Surrogate-model predictions

Calculations on interstitial S atoms in charge state +4 in SnO2 (P42/mnm) (rutile) with ML-HSE06 yield a migration barrier of 1.71 eV.
Calculations on interstitial Zn with charge +3 in tetragonal SrTiO3 with estimated HSE06 yield a migration barrier of 1.54 eV.
With ML-predicted HSE06, we obtain for Fe_int in charge state +3 in polar orthorhombic HfO2 a migration barrier of 2.97 eV.
Calculations on Bi_C with a neighbouring V_C, q = +1 in 3C-SiC with ML-estimated HSE06 yield a hopping barrier for long-range diffusion of 6.49 eV.